Machine-learning estimates, not calculations

* h-BN (P63/mmc), W on B's site next to interstitial Cu: ML-HSE06 hybrid DFT E_bind (energy released on pairing) for neutral defects 2.59 eV
* zinc-blende GaP (F-43m), C on P's site next to a vacancy of Ga: estimated HSE06 hybrid DFT E_bind (energy released on pairing) for E_F = E_v + E_g/2 -0.52 eV
* 2H-MoS2, (Cr(i) + Hf(Mo)) complex: estimated HSE06 hybrid DFT E_bind (energy released on pairing) for Hf(Mo)^{2-} + Cr(i)^{2+} ⇌ (Hf(Mo)–Cr(i))^{0} 2.01 eV
* HfO2 (Pca2_1), (Y(Hf) + Be(Hf)) complex: ML-HSE06 hybrid DFT E_bind (energy released on pairing) for n-type limit, E_F = E_c -0.04 eV